Values estimated by a neural network for real and hypothetical materials (not calculations).

We ran ML-r2SCAN+U on VInO(PO4)2 in P4/ncc and found that its band gap pressure coefficient is 6 meV/GPa.